ML estimates for materials that may not exist (not first-principles results)

With ML-r2SCAN+rVV10 with HSE06 band edges, we obtain for an O self-interstitial (Oᵢ) in Sr₃Ca₄SnO₁₅ (I4₁/amd) (remark: further charges may be stable) a (+/0) defect level above the top of the valence band of 0.81 eV.
With ML-r2SCAN with HSE06 band edges, we obtain for a Mn-for-Y substitution in monoclinic SrYF5 (C2/c) (remark: further charges may be stable) a (+/0) defect level above the top of the valence band of 2.86 eV.
With ML-r2SCAN with HSE06 band edges, we obtain for La vacancy in LaRhZn4 (F-43m) (remark: further charges may be stable) a (+/0) defect level above the top of the valence band of 0.15 eV.
Calculations on F on O's site in Zn4OS3 (Pmn21) with ML-DD-RSH-CAM (remark: further charges may be stable) yield a (+/0) defect level above the top of the valence band of 3.40 eV.
Calculations on a Dy-for-Cu substitution in monoclinic YCuSe2 (C2/m) with ML-DD-RSH-CAM (remark: further charges may be stable; 4f levels left out) yield a (+/0) defect level above the top of the valence band of 2.06 eV.
With ML-r2SCAN+rVV10 with HSE06 band edges, we obtain for a Ta-on-Ag antisite defect (Ta_Ag) in Ag₃TaS₄ (P4̄3m) (remark: further charges may be stable) a (+/0) defect level above the top of the valence band of 0.96 eV.
With ML-r2SCAN with HSE06 band edges, we obtain for a Ga-on-Hg antisite defect (Ga_Hg) in MgGa₂HgN₂O₂ (Pca2₁) (remark: further charges may be stable) a (+/0) defect level above the top of the valence band of 1.89 eV.
With ML-HSE06, we obtain for V on Mg's site in MgZrNb2O8 (P2) (remark: further charges may be stable) a (+/0) defect level above the top of the valence band of 3.65 eV.
With ML-DD-RSH-CAM, we obtain for a S-on-Hg antisite defect (S_Hg) in ordered Hg₀.₅Mg₀.₅S (Pna2₁) (remark: further charges may be stable) a (+/0) defect level above the top of the valence band of 1.20 eV.
Calculations on a Be self-interstitial (Beᵢ) in MgBe₂Se₃ (Imm2) with ML-HSE06 (remark: further charges may be stable) yield a (+/0) defect level above the top of the valence band of 2.78 eV.
With ML-r2SCAN with HSE06 band edges, we obtain for In on Cu's site in Cu3PS4 (Pmn21) (remark: further charges may be stable) a (+/0) defect level above the top of the valence band of 1.08 eV.
With ML-HSE06, we obtain for N incorporated on the O sublattice (N_O) in MgTi₅O₁₁ (Pnma) (remark: further charges may be stable) a (+/0) defect level above the top of the valence band of 1.43 eV.
Calculations on interstitial Se in SrZr(PSe4)2 (P-1) with ML-HSE06 (remark: further charges may be stable) yield a (+/0) defect level above the top of the valence band of 0.55 eV.
With ML-r2SCAN with HSE06 band edges, we obtain for Ta vacancy in K3TaO3S (P21/m) (remark: further charges may be stable) a (+/0) defect level above the top of the valence band of 2.49 eV.
Calculations on a vacant O site (Va_O) in TiSi₁₄Ge₇N₄O₂₄ (C2/c) with ML-DD-RSH-CAM (remark: further charges may be stable) yield a (+/0) defect level above the top of the valence band of 1.42 eV.
With ML-r2SCAN+rVV10 with HSE06 band edges, we obtain for an Y-for-Ra substitution in monoclinic TlRaVS4 (P21/m) (remark: further charges may be stable) a (+/0) defect level above the top of the valence band of 1.78 eV.